These notes report only estimates from a machine-learned model of what the named methods would give, not calculations or measurements. Some random noise has been added.

In the case of the complex formed by a substitutional N impurity at the Ge site and a substitutional Li impurity at the Ge site (N_Ge–Li_Ge) in zinc-blende GeSi (#216, ordered alloy structure), the pair binding energy (neutral defects, positive means attraction) from estimated HSE06 is 1.77 eV.
The interfacial work of separation (both surfaces relaxed, impurity retained by the one that binds it more strongly) obtained with estimated r2SCAN for an interface holding 8.7e14 Al atoms per square centimetre between Rh(001) and ZnGa2O4(001) (remark: not checked against measurements) is about 2.26 J/m².
Turning to a monovacancy with two Be substituted in its first shell in Ge after capturing one C atom in an interstitial position, the estimated HSE06 neutral-interstitial binding energy amounts to 4.7 eV.
The estimated HSE06 functional places the E_b (positive if bound) for neutral defects for Al on Zr's site next to Li on Zr's site in monoclinic ZrO2 (P21/c) at -0.7 eV.
Based on estimated HSE06, the binding energy (positive if they attract) (between neutral defects) for a B interstitial defect next to La-site Mo in rhombohedral lanthanum aluminium oxide (R-3c, #167) is estimated at about 3.8 eV.
Evaluating the Eb (isolated defects minus complex) for neutral defects for Pt on Si's site next to interstitial Na in α-quartz SiO2 (P3221) with estimated HSE06 gives about 5.9 eV.
In the estimated HSE06 description of a pair of adjacent defects in 1L WSe2 comprising the Ru adatom and an adsorbed Al atom, the neutral-pair binding energy (positive when the pair is more stable than its separate neutral parts) is about 2.2 eV.
Estimated r2SCAN interfacial dopant segregation energy for substitutional Mg on the Si site at the interface that Si(100) forms with ZrW2 (remark: an idealized interface): -2.9 eV.
The estimated HSE06 functional places the E_b (positive if bound) for neutral pair from neutral constituents for a nickel–vacancy defect pair (Ni_Ti–V_Ti) in anatase titanium dioxide at 0.0 eV.
In the estimated r2SCAN description of Ta-terminated Ta2N(10-11) covered first with 11.3 Zr atoms per square nanometre and then with Sr(111) (remark: not checked against measurements), the relaxed separation energy per unit area is 1.3 J/m².
The short answer is that the estimated HSE06 incremental interstitial binding energy for a cluster of two P substituted next to a vacancy in diamond-cubic germanium (Fd-3m, No. 227) after capturing a single Au interstitial (remark: all defects neutral) is 4.6 eV.
